| Compound | Symmetry | Theory | Remark | Result |
|---|---|---|---|---|
| CaRh2O4(100) | Pnma | ML-r2SCAN | - | ionization energy 2.19 eV |
| ML MoSi2N4 contacted by Ti2CCl2 | - | ML-r2SCAN+rVV10 with HSE06 band edges | this method failed a lab check | electron barrier 1.36 eV |
| HfNb3C4 | P-3m1 | ML-r2SCAN | - | predicted band gap 0.00 eV |
| Li7Pu4AgBr24 | P-31m | ML-r2SCAN+rVV10 | - | bulk modulus 18.8 GPa |
| Ba5V2O4S8 | Cmce | ML-r2SCAN | - | electronic permittivity by r2SCAN 4.87 |
| Rb4BaCa4Yb2Bi2As4 | P-4m2 | ML-r2SCAN+rVV10 | - | formation energy -1.04 eV/atom |
| TlErS2 (0001) [R-3m] on a ScVO4 (100) [I41/amd] substrate | - | ML-r2SCAN+rVV10 | this method failed a lab check | work of separation 0.22 J/m² |
| Ga(ClO3)3 | P63 | ML-HSE06 | - | electronic permittivity 2.58 |
| interface of Pb0.5Ca0.5HfO3 with Ba0.5Pb0.5Sn0.25Ti0.75O3 grown on BaSnO3(001) | - | an ML model of a dielectric-dependent hybrid + spin-orbit coupling | this method failed a lab check | electron barrier from the first layer into the second -2.07 eV |
| NiTe2 (0001) [P-3m1]/ZnGa2S4 (100) [I-4] contact | - | ML-r2SCAN+rVV10 with HSE06 band edges | this method failed a lab check | electron barrier 0.92 eV |
| C4H7KO6 | Cc | ML-r2SCAN+rVV10 | - | shear modulus 11.1 GPa |
| Na2SnGeP2 | Pm | ML-r2SCAN+rVV10 | - | bulk modulus 38.6 GPa |